Surrogate-model predictions

Crystal; Space group; System; Functional; Migration barrier [eV]
hafnium dioxide; #29; interstitial Ru diffusion, polar orthorhombic, singly positive; surrogate HSE06; 2.61
Si2N2O; Cmc21; F migration by the interstitial mechanism, orthorhombic, charge +1; estimated r2SCAN; 1.26
zirconium oxide; #14; interstitial Ru diffusion, monoclinic, net charge 0; ML-r2SCAN; 2.51
carbon; #227; interstitial Mg diffusion, diamond-cubic, net charge 0; estimated HSE06; 1.95
zinc(II) sulfide; #216; interstitial F diffusion, zinc-blende, singly negative; ML-estimated r2SCAN; 1.24
gallium(III) nitride; #186; interstitial Zr diffusion, wurtzite, doubly positive; ML-estimated r2SCAN; 1.77
ZnO; P63mc; Ru migration by the interstitial mechanism, wurtzite, charge +4; ML-r2SCAN; 1.47
aluminium oxide; #167; V_Al-mediated Fe_Al diffusion, corundum, doubly negative; ML-estimated r2SCAN; 2.49
gold; #225; V_Au-mediated Nb_Au diffusion, fcc; ML-estimated r2SCAN; 0.97
stannic oxide; #136; interstitial Nb diffusion, rutile, triply positive; ML-predicted HSE06; 1.59
boron monoarsenide; #216; interstitial Cr diffusion, zinc-blende, net charge 0; ML-predicted r2SCAN; 2.24
Cu; Fm-3m; B migration by the vacancy mechanism, fcc, on Cu's site, paired with a vacancy of Cu; surrogate r2SCAN; 0.85
SiGe; #216; interstitial Cr diffusion, ordered zinc-blende, doubly positive; surrogate r2SCAN; 0.76
yttrium trifluoride; #62; interstitial Sn diffusion, orthorhombic, net charge +4; surrogate r2SCAN; 2.07
YOF; R-3m; Ca migration by the interstitial mechanism, rhombohedral, charge +2; ML-estimated r2SCAN; 1.72
magnesia; #225; interstitial As diffusion, rock-salt, net charge +5; surrogate HSE06; 3.24
zinc(II) selenide; #216; V_Se-mediated As_Se diffusion, zinc-blende, singly negative; ML-r2SCAN; 2.36
GaSb; F-43m; B migration by the vacancy mechanism, zinc-blende, on Ga's site, paired with a vacancy of Ga, charge +1; ML-estimated r2SCAN; 2.07
CaF2; Fm-3m; N migration by the interstitial mechanism, fluorite-type, charge -3; ML-estimated r2SCAN; 1.33
gallium(III) phosphide; #216; V_P-mediated C_P diffusion, zinc-blende, doubly negative; ML-HSE06; 2.71
lanthanum(III) oxide; #164; interstitial Ag diffusion, hexagonal, net charge 0; ML-estimated r2SCAN; 0.74
germanium; #227; V_Ge-mediated Cu_Ge diffusion, diamond-cubic, singly positive; estimated r2SCAN; 0.74
zinc telluride; #216; interstitial Pt diffusion, zinc-blende, net charge 0; ML-predicted r2SCAN; 0.66
carborundum; #216; V_C-mediated Sn_C diffusion, 3C, singly negative; ML-predicted HSE06; 5.62